ML-r2SCAN predicts that AlGa₂ScO₆ (C2/c, monoclinic) (remark: without LO-TO splitting) has a top zone-centre optical mode of 778 1/cm.